Estimated by a model fitted to DFT

Task: estimate the estimated HSE result for a pair made of a substitutional C impurity at the O site and an interstitial vanadium atom in monoclinic hafnium(IV) oxide (space group P21/c, #14) (remark: shallow levels aren't counted).
Answer: transition level (+6/+5) below Ec 3.75 eV

Q: What does ML-predicted HSE give for a pair made of a substitutional P impurity at the C site and a substitutional S impurity at the C site in 3C-carborundum?
A: The E_bind (Fermi level at the conduction band minimum, positive if bound) is -0.42 eV.